1. CdZn₃Te₄ (space group P4̄3m, #215), lithium on the cadmium site (LiCd): ML-r2SCAN+rVV10 with HSE06 band edges (remark: further charges may be stable) (0/-) level relative to the valence band maximum 0.1 eV
2. AgInTeS (space group Cc, #9), vacant silver site (VAg): ML-HSE06 hybrid DFT (remark: further charges may be stable) (0/-) level relative to the valence band maximum 0.0 eV
3. Sc3InS6 (space group R3), Mg on Sc's site: ML-r2SCAN with HSE06 band edges (remark: further charges may be stable) (0/-) level relative to the valence band maximum 0.2 eV
4. LiAg₂SbSeS₃ (space group Pmn2₁, #31), cobalt on the silver site (CoAg): ML-HSE06 hybrid DFT (remark: further charges may be stable) (0/-) level relative to the valence band maximum 1.8 eV
5. Cs₆Na₃GaSb₄ (space group P6₃/mmc, #194), vacant cesium site (VCs): ML-r2SCAN+rVV10 with HSE06 band edges (remark: further charges may be stable) (0/-) level relative to the valence band maximum 0.3 eV
6. KLaZrO₄ (space group P4̄2₁m, #113), nitrogen on the oxygen site (NO): ML-r2SCAN+rVV10 with HSE06 band edges (remark: further charges may be stable) (0/-) level relative to the valence band maximum 2.0 eV
7. MgMn₂Se₃ (space group Immm, #71), vacant manganese site (VMn): ML-r2SCAN with HSE06 band edges (remark: further charges may be stable) (0/-) level relative to the valence band maximum 0.3 eV
8. Ba₆Al₂O₉ (space group I4/m, #87), vacant barium site (VBa): ML-HSE06 hybrid DFT (remark: further charges may be stable) (0/-) level relative to the valence band maximum 0.5 eV
9. Ag₂Al₂TeSe₃ (space group C2, #5), nitrogen on the selenium site (NSe): ML-r2SCAN+rVV10 with HSE06 band edges (remark: further charges may be stable) (0/-) level relative to the valence band maximum 0.2 eV
10. La₃Mo₄O₁₆F (space group P1̄, #2), niobium on the molybdenum site (NbMo): ML-HSE06 hybrid DFT (remark: further charges may be stable) (0/-) level relative to the valence band maximum 1.2 eV
11. CaC2O4 (space group Pmna), Mn on O's site: ML-r2SCAN with HSE06 band edges (remark: further charges may be stable) (0/-) level relative to the valence band maximum 4.4 eV
12. Cu2Al2Se3S (space group C2), Cl on S's site: ML-r2SCAN with HSE06 band edges (remark: further charges may be stable) (0/-) level relative to the valence band maximum 2.2 eV